Rough figures, taken from calculations and perturbed at random

## wurtzite GaN [P6_3mc], Be–Li complex (Be_Ga–Li_Ga)
approximate HSE06 hybrid DFT results
remark: the host may rearrange around Be_Ga–Li_Ga(0)
transition level above valence band (0/-2): 0.64 eV

## ordered ferroelectric HfZrO4, Ar interstitial migration, net charge 0
approximate r2SCAN meta-GGA results
remark: r2SCAN's barrier changed by -0.35 eV from the smaller supercell to the larger, so it may not be converged in the cell's size
migration barrier (along [0 0 1]): 2.12 eV

## β-Ga2O3 [C2/m], In–vacancy complex (In_Ga–V_Ga)
approximate HSE06 hybrid DFT results
remark: In_Ga–v_Ga(+1) can rearrange into a lower defect; In_Ga–v_Ga can rearrange into a lower defect; the host may rearrange around In_Ga–v_Ga(+1)
transition level above valence band (+1/0): 0.8 eV

## diamond cubic Si [Fd-3m], As–Zn complex (As_Si–Zn_Si)
approximate HSE06 hybrid DFT results
binding energy (positive if they attract) (As_Si(+1) + Zn_Si(-1) → As_Si–Zn_Si(0)): 1.51 eV

## α-Al2O3, C–Ti complex (C_Al–Ti_Al)
approximate HSE06 hybrid DFT results
remark: C_Al–Ti_Al(-1) has rearranged away from the named sites
binding energy (positive if they attract) (C_Al(-1) + Ti_Al(0) → C_Al–Ti_Al(-1)): 1.22 eV

## monoclinic InGaZnO4 [P2/m], Al–N complex (Al_Zn–N_O), alloy with ordered site occupancy
approximate HSE06 hybrid DFT results
remark: Al_Zn–N_O(+5) has rearranged away from the named sites; Al_Zn–N_O(+5) may not be converged; the host may rearrange around Al_Zn–N_O(+5); N_O(+5) may not be converged
binding energy (positive if they attract) (Fermi level at the valence band's top): -2.02 eV

## zinc-blende ZnS, Al interstitial migration, singly positive
approximate r2SCAN meta-GGA results
migration barrier (in all three dimensions): 1.02 eV

## 2H-WS2 [P6_3/mmc], O–Re complex (O_S–Re_W)
approximate HSE06 hybrid DFT results
remark: the donor level of Re_W is probably too deep
binding energy (positive if they attract) (between neutral defects): -0.32 eV

## HfO2 [Pca21], Si on Hf's site next to a vacancy of O
approximate HSE06 hybrid DFT results
binding energy (positive if they attract) (Si_Hf(0) + v_O(0) → Si_Hf–v_O(0)): 0.47 eV

## rhombohedral LiTaO3, Ti interstitial migration, net charge +4
approximate HSE06 hybrid DFT results
migration barrier (in all three dimensions): 3.24 eV

## zinc-blende GaAs [F-43m], Cu on Ga's site next to Zn on Ga's site
approximate HSE06 hybrid DFT results
binding energy (positive if they attract) (Cu_Ga(-2) + Zn_Ga(-1) → Cu_Ga–Zn_Ga(-3)): -0.52 eV

## monoclinic ZrO2 [P2_1/c], Sr–vacancy complex (Sr_Zr–V_O)
approximate HSE06 hybrid DFT results
binding energy (positive if they attract) (Sr_Zr(-2) + v_O(+1) → Sr_Zr–v_O(-1)): 0.81 eV

## 4H-SiC, substitutional P on the C site paired with substitutional vanadium on the Si site
approximate HSE06 hybrid DFT results
binding energy (positive if they attract) (Fermi level at the conduction band's bottom): 1.17 eV

## bixbyite Sc2O3, diffusion of the Ca_Sc-V_Sc complex, net charge -4
approximate r2SCAN meta-GGA results
remark: The guest and the vacancy have formal charges of one sign, so they may repel, and be kept together only by the definition
migration barrier (in all three dimensions): 2.11 eV

## zinc-blende ZnSe, vacancy–H complex (V_Se–H_i)
approximate HSE06 hybrid DFT results
binding energy (positive if they attract) (Fermi level at the valence band's top): -0.3 eV

## alpha-quartz SiO2 [P3221], N on O's site next to P on Si's site
approximate HSE06 hybrid DFT results
binding energy (positive if they attract) (Fermi level at mid-gap): 2.32 eV